Neural-network predictions (not first-principles results):

NiBaF (space group R-3m, no. 166); ML-DFT (r2SCAN); Poisson's ratio: 0.317
Ba₄As₂ICl (space group P2/m, no. 10); ML-HSE06+D3; crystallographic density Dx: 4.88 g/cm^3